Properties predicted by machine learning for real and hypothetical materials (not first-principles results).

[ML-GW (G0W0@HSE06)] CaVO3 (P-1): predicted E_g = 2.85 eV
[ML-r²SCAN] Gd4Y4Tl2Te3Cl4O12 (P-1, No. 2): E_f = -2.86 eV per atom
[an ML model of the study of a defect (r2SCAN, against HSE06's band edges)] CdTe (F-43m, No. 216), interstitial Pt (remark: further charges may be stable): defect formation energy at mid-gap under the most favorable growth conditions = 1.98 eV
[ML-r²SCAN] Si(111)/Sc3RuC4 interface, with interfacial Pt: interfacial energy γ = -0.30 J/m^2
[ML-HSE] ordered Ge0.75Si0.25 (I-42d, No. 122), Ge self-interstitial (remark: further charges may be stable): (0/+1) level relative to the valence band maximum = 0.55 eV
[ML-r²SCAN] Cs8SiSn3Te12 (C2/c): m_h = 4.2 mₑ
[ML-DD-RSH-CAM] NaAcNb2N2O4 (C2/m), Zr on Ac's site (remark: further charges may be stable): (0/+1) level relative to the valence band maximum = 2.68 eV
[ML-r2SCAN+rVV10] B-terminated ZrB2(0001) covered by Pb(111) (remark: this method failed a lab check): interface separation energy = 2.22 J/m^2